According to an ML model of a dielectric-dependent hybrid + SOC, PbHfO3/BaSnO3 grown on NaTa0.75Nb0.25O3(001) (remark: this method failed a lab check) has a conduction band lineup (BaSnO3 measured from PbHfO3) of -0.74 eV.
According to ML-PBEsol, the (11-20) facet of rhombohedral Cu4InP10 (space group R3m) has an E_surf of 0.80 J/m².
At the ML-r2SCAN+rVV10 level, Ta(110) on Si-ended W5Si3(110) (W5Si3 structure) (remark: this method failed a lab check) shows a separation work of 4.41 J/m².
According to ML-r2SCAN+rVV10, Se-Ag glass (7 at.% Ag, balance Se) (remark: a learned potential made the glass) has a mass density ρm of 4.65 g/cc.
According to ML-r2SCAN, monoclinic AgYV2O7 (space group C2) has a static relative permittivity of 12.2.
At the ML-r2SCAN+rVV10 level, tetragonal Zr4O5As2 (space group I4cm) shows a modulus of rigidity (G) of 86 GPa.
At the ML-r2SCAN level, the (101) facet of tetragonal NbAgAu4 (space group P4/mmm) shows an E_surf of 1.23 J/m².
At the ML-r2SCAN level, monoclinic C7H2Ag2O6 (space group P2_1) shows an optical dielectric constant calculated with r2SCAN of 3.60.
At the ML-r2SCAN+rVV10 with HSE06 band edges level, Fm-3m Th(100) on Fm-3m RbF(100) (remark: this method failed a lab check) shows an electron Schottky barrier of 0.61 eV.
At the ML-r2SCAN level, the (10-11) facet of trigonal NiAu3Bi8 (space group P-3) shows an electron work function of 4.15 eV.
According to ML-r2SCAN+rVV10 with HSE06 band edges, a perovskite YScO3 (001)/hexagonal CdS (10-10) junction has a valence band lineup (YScO3 measured from CdS) of -0.86 eV.
According to ML-r2SCAN+rVV10, Sb-S-Ge glass (36 at.% S and 12 at.% Ge, balance Sb) (remark: a learned potential made the glass) has a formation energy of -0.06 eV atom⁻¹.